# Predictions of a model fitted to DFT for real and hypothetical materials (not first-principles results)

Compound & Space group & System & Functional & Remark & Result \\
\hline
Mg$_{3}$Se$_{2}$SO$_{6}$ & I$\bar{4}$2d & - & ML-r2SCAN+rVV10 & - & hole mass 6.7 mₑ \\
TlSe & I4/mmm & - & ML-r2SCAN+rVV10 & - & predicted electronic band gap 0.00 eV \\
hexagonal Tc(10$\bar{1}$0) on top of cubic NiO(100) & - & - & ML-r2SCAN+rVV10 & this method failed a lab check & separation work 2.47 J m-2 \\
Nb2Pd3Se8 & Pbam & P on Se's site & ML-DD-RSH-CAM & further charges may be stable & charge-state transition level (+/0) referenced to the VBM 0.12 eV \\
38.9Nb$_{2}$O$_{5}$·36.1TiO$_{2}$·12.5ZrO$_{2}$·12.5HfO$_{2}$ glass & - & - & ML-r2SCAN+rVV10 & a learned potential made the glass & dens. 4.79 g/cm^3 \\
InAlAs (In fraction 0.9375)/AlSb, coherently strained to (001)-oriented In$_{0.25}$Al$_{0.75}$Sb & - & - & ML-HSE06 with spin–orbit coupling & this method failed a lab check & band offset CBM(AlSb) − CBM(In$_{0.9375}$Al$_{0.0625}$As) 1.37 eV \\
LaCoSi3 & Cmmm & - & ML-r²SCAN & - & free-carrier plasma frequency 3.16 eV \\
Sn$_{2}$B$_{5}$Ir$_{4}$Os$_{4}$ & P31m & Sn–Os antisite pair, charge: 0 & ML-r²SCAN & - & antisite pair formation energy (nearby sites) 2.98 eV \\
Ba$_{6}$Cu$_{3}$TeSe$_{2}$O$_{18}$ & C2/c & - & ML-HSE06 & - & ε$_{inf}$ 3.83 \\
Ba$_{3}$SnGe$_{3}$Se & Fmm2 & $\mathrm{Vac_{Ge}}$, growth conditions giving the lowest defect formation energy & ML-r2SCAN+rVV10 with HSE06 band edges & further charges may be stable & energy of defect formation with the Fermi level at the gap centre 0.89 eV \\
Fr$_{7}$In$_{2}$Rh$_{7}$F$_{31}$ & P2$_{1}$ & - & ML-r²SCAN & - & predicted electronic band gap 0.03 eV \\
Pt$_{3}$Sn(111)/baddeleyite-type ZrO$_{2}$(001) interface & - & - & ML-r2SCAN+rVV10 with HSE06 band edges & - & electron barrier height 1.70 eV \\
La$_{3}$MgAlTe$_{7}$ & P6$_{3}$ & - & ML-r2SCAN+rVV10 & - & bulk elastic modulus 41.5 GPa \\
β-(Al$_{0.75}$Ga$_{0.25}$)$_{2}$O$_{3}$/β-AlIn$_{0.5}$Ga$_{0.5}$O$_{3}$, coherently strained to ($\bar{2}$01)-oriented β-In$_{0.5}$Ga$_{1.5}$O$_{3}$ & - & - & an ML model of a dielectric-dependent hybrid with spin–orbit coupling & this method failed a lab check & band offset CBM(β-AlIn$_{0.5}$Ga$_{0.5}$O$_{3}$) − CBM(β-Al$_{1.5}$Ga$_{0.5}$O$_{3}$) -0.67 eV \\
barium zinc orthosilicate & Pna2$_{1}$ & Ba–Zn antisite pair, charge: 0 & ML-r2SCAN+rVV10 & - & antisite pair formation energy (nearby sites) 3.23 eV \\
CaRu2Ga3 & P-3m1 & - & ML-r²SCAN & - & bulk elastic modulus 102 GPa \\
ZrNi$_{2}$Ge$_{3}$ & I4/mmm & - & ML-r²SCAN & - & bulk elastic modulus 148 GPa \\
face-centered cubic palladium & - & Mn at infinite dilution & ML-r²SCAN & - & solution enthalpy referenced to the pure solute element -1.64 eV \\
Cs$_{4}$U$_{3}$CeS$_{12}$ & Im$\bar{3}$m & - & ML-HSE06 & - & predicted electronic band gap 1.32 eV \\
cubic TmAu(111)/hexagonal BaAl$_{2}$O$_{4}$(0001) & - & - & ML-r2SCAN+rVV10 with HSE06 band edges & this method failed a lab check; 4f levels left out & electron barrier height 0.60 eV \\
57SnO$_{2}$·25HfO$_{2}$·10WO$_{3}$·8SiO$_{2}$ glass & - & - & ML-r2SCAN+rVV10 & a learned potential made the glass & dens. 6.89 g/cm^3 \\
AlAsSb (Sb fraction 0.0625)/GaP, coherently strained to (001)-oriented GaAs & - & - & ML-HSE06 with spin–orbit coupling & this method failed a lab check & band offset VBM(AlAs$_{0.9375}$Sb$_{0.0625}$) − VBM(GaP) -0.11 eV \\
cubic NiSi$_{2}$(111) on top of trigonal La$_{2}$O$_{3}$(0001) & - & - & ML-r2SCAN+rVV10 & this method failed a lab check & separation work 1.38 J m-2 \\
Tm$_{0.9}$Zn$_{0.1}$O$_{1.45}$/Si insulator-semiconductor interface & - & - & ML-r2SCAN with hybrid band edges & a learned potential made the glass; this method failed a lab check; 4f levels left out & band offset CBM(Tm$_{0.9}$Zn$_{0.1}$O$_{1.45}$) − CBM(Si) 1.45 eV \\